Neural-network predictions for materials that may not exist (not calculations)

With ML-HSE, we obtain for La5KTe4 in No. 71 an estimated band gap of 0.00 eV.

Calculations on Sc8TaS8 in No. 111 with ML-HSE yield an estimated band gap of 0.00 eV.

Calculations on KCuHfSeS2 in Cmcm with ML-DD-r²SCANH with spin-orbit coupling yield an estimated band gap of 1.52 eV.

Calculations on CaSc2O4 in Imma with ML-GW (G₀W₀@r²SCAN) yield an estimated band gap of 5.99 eV.

Calculations on Mg8Zn4CdHg5S18 in No. 119 with ML-DD-r²SCANH with spin-orbit coupling yield an estimated band gap of 3.02 eV.

With ML-DD-RSH-CAM with spin-orbit coupling, we obtain for SrMg24Zn7S32 in No. 215 an estimated band gap of 4.96 eV.

Calculations on NaLa7Bi7IO32 in P2 with ML-HSE yield an estimated band gap of 2.05 eV.

Calculations on Bi12Se19 in R-3m with ML-HSE yield an estimated band gap of 0.45 eV.